Approximate values from a learned model for possibly hypothetical materials:

the Au(111)/monolayer ZrS₃ junction was studied in ML-r²SCAN+rVV10 with HSE06 band edges (remark: this method failed a lab check), where its barrier height ΦBn equals 0.2 eV.

Within ML-r2SCAN, a-SiO₂/a-HfO₂ (oxide layer: 50% Ho + 50% In) (remark: a learned potential made the glass; this method failed a lab check; the HfO2 is largely crystalline) is found to have a ΔVT of -0.23 V.

the Ca₀.₅Sr₀.₅SnO₃/NaSbO₃ heterojunction, coherently strained to (001)-oriented LaAl₀.₅Ga₀.₅O₃ was studied in an ML model of a dielectric-dependent hybrid + spin-orbit coupling (remark: this method failed a lab check), where its conduction band discontinuity ΔEc (positive if higher in NaSbO₃) equals -1.7 eV.

Within ML-HSE06, the Au_O defect in monoclinic Cr₂O₈Zr (C2/m, monoclinic) (remark: further charges may be stable) is found to have a trap level Et − Ev (0/+) of 2.3 eV.

Within ML-r²SCAN and r²SCAN+rVV10, cubic CdSe₄Y₂ (Fd3̄m, cubic) is found to have an ε∞ of 6.5.

Within ML-r²SCAN+rVV10, the (001) surface of CsBaI3 (Pnma) is found to have a surface energy per unit area of 0.2 J/m².

Within ML-r2SCAN, Tl solute in Pd at 550 K is found to have a segregation free energy at grain boundaries (ΔF_seg) of -0.3 eV.

monoclinic AuBa₄Co₃P₂ (001) (C2/m, monoclinic) was studied in ML-r²SCAN+rVV10, where its surface energy per unit area equals 0.4 J/m².